# ML estimates for materials that may not exist (not calculations)

When the Pt(111)–monolayer SnS<sub>2</sub> interface is calculated with ML-r2SCAN+rVV10, the unrelaxed W<sub>sep</sub> is 1.7 J/m2. We ran ML-r2SCAN on SrRh2As4 (space group P-3m1) and found that its plasma frequency ω<sub>p</sub> is 4.1 eV. When Zn8Fe7Pd7RuPt8Rh (space group C2) is calculated with ML-r2SCAN, the G-modulus is 64 GPa. When MgScP<sub>2</sub> (space group P6<sub>3</sub>/mmc) is calculated with ML-r2SCAN, from the Fermi surface, the mean intraband plasma frequency is 3.9 eV.